Machine-learning estimates, not calculations

## Imma BaAg2(121) on P42/nmc ZrO2(100)
ML-r2SCAN+rVV10 results
remark: this method failed a lab check: work of separation
separation work: 0.9 J/m^2

## Cu2HgSiTe4(001) covered by Pd3Sn(100)
ML-r2SCAN+rVV10 results
remark: this method failed a lab check: work of separation
separation work: 1.8 J/m^2